The (01-11) surface of Hf5Ga4Co4Si6 (P-3m1) was studied in ML-RPBE, where its RPBE adsorption energy of CH$_3$ equals 0.25 eV. Bi3Pb on amorphous ZrO2 was studied in ML-r2SCAN (remark: a learned potential made the glass), where its work of adhesion W$_{ad}$ for rigid separation equals 0.23 J m-2. A Cr-on-Sn substitution ($\mathrm{Cr_{Sn}}$) in Cu$_2$TeSnSe$_4$ (No. 82) (under the most favorable growth conditions for the defect) was studied in ML-r²SCAN with HSE06 band edges (remark: further charges may be stable), where its E$_{form}$ (E$_F$ at midgap) equals 1.04 eV. Within ML-r2SCAN, Sc$_2$PdCu (No. 225) is found to have a bulk elastic modulus of 109 GPa. amorphous Ga$_{0.18}$Sb$_{0.18}$Te$_{0.64}$ was studied in ML-r²SCAN+D3 (remark: a learned potential made the glass), where its energy of formation equals -0.12 eV atom⁻¹. Within ML-r2SCAN, the (130) surface of Zn3OSe2 (Imm2) is found to have an E$_{surf}$ of 0.46 J m-2. Within ML-HSE06, Ba$_{30}$Sb$_6$As$_9$P$_5$ (No. 15) is found to have an estimated band gap of 1.05 eV. amorphous Zr$_{0.64}$La$_{0.28}$Al$_{0.08}$O$_{1.82}$ was studied in ML-r²SCAN with HSE06's shift (remark: a learned potential made the glass; this method failed a lab check), where its estimated Tauc gap energy E$_T$ equals 5.24 eV. CoPt$_5$S$_{12}$ (No. 87) was studied in ML-r²SCAN+rVV10, where its E$_f$ equals -0.36 eV atom⁻¹. Within ML-r²SCAN+rVV10 with HSE06 band edges, Sn(100)/SnO monolayer (remark: this method failed a lab check) is found to have an n-SBH of 1.79 eV. Within ML-r2SCAN, amorphous SiO2/HfO2 with an oxide layer of 75% La and 25% Pb (remark: a learned potential made the glass; this method failed a lab check; the HfO2 is largely crystalline) is found to have a V$_t$ shift of -0.739 V. Within ML-r²SCAN+D3, amorphous Ge$_{0.52}$Si$_{0.13}$Sb$_{0.22}$S$_{0.13}$ (remark: a learned potential made the glass) is found to have an energy of formation of -0.04 eV atom⁻¹. Ca$_4$In$_2$Te$_5$ (No. 166) (temperature: 300 K) was studied in ML-r2SCAN, where its isotopically pure lattice thermal conductivity equals 1.58 W m-1 K-1. Ce$_2$Mn$_3$Ru$_9$P$_7$ (No. 174) was studied in ML-r2SCAN, where its unscreened plasma frequency equals 1.32 eV. amorphous Si2Ta2O9 on InGaAs2 was studied in ML-r²SCAN with hybrid band edges (remark: a learned potential made the glass; this method failed a lab check), where its conduction-edge offset (Si$_2$Ta$_2$O$_9$ relative to InGaAs$_2$) equals 2.51 eV. the CuS$_2$/CdTe(001) interface was studied in ML-r²SCAN with HSE06 band edges (remark: this method failed a lab check), where its n-SBH equals 0.61 eV. Within ML-PBEsol, a neutral vacant O site ($\mathrm{Va_{O}}$) in Li$_4$AlIrO$_6$ (No. 5) (O-rich conditions) is found to have a ΔE$_f$ of 3.08 eV. the amorphous Al$_2$O$_3$/crystalline ReScC$_2$ interface was studied in ML-r2SCAN (remark: a learned potential made the glass; this method failed a lab check), where its EWF equals 3.92 eV. Within ML-r²SCAN+rVV10 with HSE06 band edges, Rh(110)/PdSe$_2$ monolayer (remark: this method failed a lab check) is found to have an n-SBH of 1.04 eV. Within ML-HSE06, Y$_2$Ti$_2$CdSe$_5$S$_4$ (No. 62) is found to have an estimated band gap of 1.23 eV. Within ML-r2SCAN, boron in ruthenium at 800 K is found to have a grain boundary segregation free energy of -1.60 eV. LiMg$_2$C$_3$H(201) (No. 127) (from the bulk band edges) was studied in ML-r2SCAN, where its ionization energy equals 3.59 eV. Al0.125Ga0.875As/In0.625Ga0.375P on GaAs(001) was studied in ML-HSE06 + SOC (remark: this method failed a lab check), where its hole barrier from Al$_{0.125}$Ga$_{0.875}$As into In$_{0.625}$Ga$_{0.375}$P equals 0.35 eV. DyBi2O4Br (P4/mmm) (at 300 K) was studied in ML-r2SCAN, where its isotopically pure lattice thermal conductivity equals 6.8 W m-1 K-1. Fm-3m GeTe(110) on Fm-3m Rb2SnCl6(110) was studied in ML-r²SCAN+rVV10 with HSE06 band edges, where its hole barrier from GeTe into Rb$_2$SnCl$_6$ equals 3.59 eV. Within ML-r²SCAN+rVV10, P24H26N8 (P-1) is found to have an electron effective mass of 2.69 m_0. Within ML-r2SCAN, amorphous SiAlO$_x$N$_y$ (Si:Al = 51:49, O:N = 50:50) (remark: a learned potential made the glass) is found to have a static k value of 8.3. RbPtIrTe$_3$ (No. 12) was studied in ML-HSE06, where its estimated band gap equals 0.53 eV. Within ML-r²SCAN+rVV10, amorphous SiLaO$_x$N$_y$ (Si:La = 67:33, O:N = 77:23) (remark: a learned potential made the glass) is found to have a Young modulus of 92 GPa. Within ML-r2SCAN, the a-SiO$_2$/a-HfO$_2$ heterostructure with a ternary oxide interlayer of 75 cation% Tl and 25 cation% Be (remark: a learned potential made the glass; this method failed a lab check; the HfO2 is largely crystalline) is found to have a V$_t$ shift of -1.034 V. Within ML-r²SCAN+rVV10, amorphous Ga71Y29 oxide (remark: a learned potential made the glass) is found to have a formation energy E$_f$ of -2.55 eV atom⁻¹. Cs2NaGaAs2 (Ibam) was studied in ML-HSE06+D3, where its E$_f$ equals -0.64 eV atom⁻¹.